ZrV2SnSb2O12 [C2/c] by ML-r²SCANh → heat of formation -2.31 eV/atom
interface of GaAs₀.₈₁₂₅P₀.₁₈₇₅ with Cd₀.₃₁₂₅Mg₀.₆₈₇₅S, (001) orientation, at the in-plane lattice constant of GaP by ML-HSE06+SOC (remark: this method failed a lab check) → barrier height for electrons going from GaAs₀.₈₁₂₅P₀.₁₈₇₅ to Cd₀.₃₁₂₅Mg₀.₆₈₇₅S -0.25 eV
interface of In₀.₅Al₀.₅As with In₀.₈₇₅Ga₀.₁₂₅As, (001) orientation, at the in-plane lattice constant of InP by ML-HSE06+SOC (remark: this method failed a lab check) → barrier height for holes going from In₀.₅Al₀.₅As to In₀.₈₇₅Ga₀.₁₂₅As -0.38 eV
B₂H₁₃C₁₃NCl₄ [P4₂/mnm] by ML-r²SCAN+rVV10 → hole eff. mass 4.1 m_e
film of Hf (0001) on hexagonal CdS (10-10), fit 2 by ML-r²SCAN+rVV10 (remark: this method failed a lab check) → interface separation energy 2.35 J m⁻²
Mo₅Si₃/GaN (000-1) stack by ML-r²SCAN with HSE06 band edges (remark: this method failed a lab check) → φ_Bn 0.42 eV
Nb2O5 [C2/c], Cr on Nb's site by ML-HSE06 (remark: further charges may be stable) → (+1/0) donor level above the valence band 1.32 eV
Te (10-10) on a CsS (101) substrate by ML-r²SCAN+rVV10 with HSE06 band edges → barrier height for holes going from Te to CsS 0.26 eV